Neural-network predictions for materials that may not exist

When the (110) surface of Pd2As (Fm-3m) is calculated with ML-r2SCAN+rVV10, the work function is 4.87 eV.